Estimated by a model fitted to DFT

monoclinic HfO2 [P21/c], complex formed by Cu at an interstitial site and Li at an interstitial site (Cu_i–Li_i) by ML-HSE06 => pair binding energy (> 0 is attractive) for (Cu_i-Li_i)^× from Cu_i′ + Li_i^• 0.67 eV